{"formula": "Mn₃Cr(PO₄)₆", "sg": "R3", "xc": "ML-r2SCAN", "r2SCAN-BTE orientationally averaged lattice thermal conductivity at 300 K in the isotopically pure limit [W/m·K]": 3.16}
{"formula": "K₂HgTe", "sg": "Fm-3m", "case": "(111) facet", "xc": "ML-r2SCAN+rVV10", "ionization potential (IP) [eV]": 3.65}
{"formula": "Al₃Sc(111) coating on YF₃(001)", "xc": "ML-r2SCAN+rVV10", "remark": "this method failed a lab check", "ideal work of separation (W_sep) [J m⁻²]": 0.71}
{"formula": "Y₁₀IrGa₃", "sg": "P6₃/mmc", "xc": "ML-r2SCAN+rVV10", "bulk modulus K [GPa]": 58}
{"formula": "Zn₄O(AsO₄)₂", "sg": "P2₁/c", "case": "As-site S", "xc": "ML-DD-RSH-CAM", "remark": "further charges may be stable", "donor level (0/+) above E_v [eV]": 5.08}
{"formula": "LaPtBi", "sg": "F-43m", "case": "(310) facet", "xc": "ML-r2SCAN+rVV10", "surface energy γ [J m⁻²]": 1.16}
{"formula": "Ho₂ZnSiTe₂Se₂", "sg": "C2", "case": "Si-site Al", "xc": "an ML model of the study of a defect (r2SCAN, against HSE06's band edges)", "remark": "further charges may be stable", "formation energy of the defect with the Fermi level at mid-gap, under growth conditions that favour it [eV]": 0.78}
{"formula": "Rh", "sg": "Fm-3m", "case": "dilute Pd solute", "xc": "ML-r2SCAN", "enthalpy of solution from the pure element [eV]": 0.32}